Machine-learning estimates, not calculations

TiO2 in I41/amd, vanadium migration by the interstitial mechanism, anatase, charge +3
functional: surrogate r²SCAN
migration barrier: 1.15 eV

garnet Y3Al5O12 in Ia-3d, no. 230, Ru(i) migration, triply positive
functional: ML-estimated HSE06
migration barrier: 1.41 eV

HfZrO4 in Pc, F on O's site next to Zn on Zr's site, an ordered alloy
functional: estimated HSE06
binding energy (positive if they attract) (F_O(+1) + Zn_Zr(-1) → F_O–Zn_Zr(0)): 0.59 eV

zinc-blende SiGe in F-43m, no. 216, complex of a vanadium substitutional on Si and a Pd substitutional on Si, an ordered alloy
functional: ML-estimated HSE06
binding energy (positive if they attract) (between neutral defects): 0.28 eV